Approximate values: calculated results with some random noise added.

For the metastable (0/1-) thermodynamic transition level below the conduction band edge of Hf on Si's site next to interstitial H in alpha-quartz SiO2 (P3221), approximate HSE06 yields 3.82 eV.
If you need the partition energy in In0.5Al0.5As relative to InP for the Bi-on-As or Bi-on-P substitutional defect at the interface of In0.5Al0.5As on (001) InP (1.43×10¹⁴ per cm²), approximate HSE06 gives -0.04 eV.
Property: impurity energy at the interface relative to the Ge interior; system: Al_Ge or Al_Si at the Si0.5Ge0.5/Ge(001) heterointerface (0.78×10¹⁴ per cm²) (remark: the alloy is an ordered stand-in); approximate r2SCAN value: -0.05 eV.
For P-doped Ag at 550 K, approximate r2SCAN gives the minimum segregation energy as about -0.8 eV.
The approximate r2SCAN+rVV10 with HSE06 band edges value of the conduction band offset of WS2 with respect to GeTe for the WS2(0001) (P63/mmc)/GeTe(111) (Fm-3m) heterointerface is -0.14 eV.
System: migration of the fluorine interstitial in wurtzite beryllium monoxide (charge state -1); functional: approximate r2SCAN; upper bound to the energy barrier for migration in three dimensions: about 0.86 eV.
Approximate r2SCAN predicts the energy of the lowest-lying structure found with net charge -2 and pair distance 5.36 Å, referenced to the closest pair for N on O's site next to N on O's site in rhombohedral LaAlO3 (R-3c) to be -0.25 eV.
In approximate r2SCAN+rVV10, the rigid work of separation associated with the TiC(100)/single-layer Bi2Se3 junction is about 0.25 J/m2.
For Ge migration by the interstitial mechanism in ZrSiO4 (I41/amd, zircon-type, charge 0), approximate HSE06 gives the barrier to migration in the [0 0 1] direction as 0.24 eV.
The entry for C migration by the interstitial mechanism in HfZrO4 (Pc, ordered ferroelectric, charge -2) records the approximate r2SCAN upper bound on the migration barrier in the (0 1 0) plane as 1.79 eV.
Checked the approximate r2SCAN+rVV10 with HSE06 band edges p-type barrier height for Pm-3n V3Sb(110) on Pnma Sb2Se3(100) (remark: this method failed a lab check: a barrier's change between two metals on one substrate) and got about 0.8 eV.
Going by approximate HSE06, the (0 0 1) in-plane migration barrier for migration of the hafnium interstitial in bulk 2H-moly disulfide (charge state 0) (remark: In r2SCAN a form with the displaced host atom further from the guest, or the host further rearranged, lies up to 0.3 eV below the lowest compact form; If the spin changes on the way, to 2 unpaired electrons, the barrier in r2SCAN could be as low as 1.14 eV) should be 2.18 eV.
With the approximate r2SCAN functional, the metastable (1-/2-) thermodynamic transition level above the valence band edge for a carbon–vacancy defect pair (C_N–v_Ga) in hexagonal gallium mononitride (remark: C_N–v_Ga can rearrange into a lower defect) works out to 1.08 eV.
Density functional theory with approximate r2SCAN puts the migration barrier for 3D percolation for migration of the arsenic interstitial in rhombohedral lithium metatantalate (charge state +5) (remark: The lowest form's or the saddle's largest moves, in the smaller cell and then in HSE06, add up to over 0.8 Å, so HSE06's value is less sure) at about 3.0 eV.
Q: What is the approximate r2SCAN+rVV10 with HSE06 band edges valence band offset of BiI3 with respect to In2Se3-up for the 2D heterostructure In2Se3-up/BiI3 (remark: this method failed a lab check: barrier for holes)? A: about 0.1 eV.
Entry for a tantalum–yttrium defect pair (Ta_Hf–Y_Hf) in polar orthorhombic hafnium(IV) oxide (Pca21, orthorhombic) (remark: some electrons of Ta_Hf–Y_Hf(-4) may be the host's own; some electrons of Ta_Hf(-3) may be the host's own): approximate r2SCAN association energy for Ta_Hf′′′ + Y_Hf′ → (Ta_Hf-Y_Hf)′′′′ (energy cost of separating the pair) = -0.4 eV.
The short answer is that the approximate r2SCAN+rVV10 with HSE06 band edges conduction band offset of KN3 with respect to PtS2 for I4/mcm KN3(100) on P-3m1 PtS2(0001) is about 4.18 eV.
Density functional theory with approximate HSE06 + SOC puts the valence band offset of In0.4375Al0.1875Ga0.375P with respect to GaAs for the interface of In0.4375Al0.1875Ga0.375P with GaAs, coherently strained to (001)-oriented GaAs at about -0.55 eV.
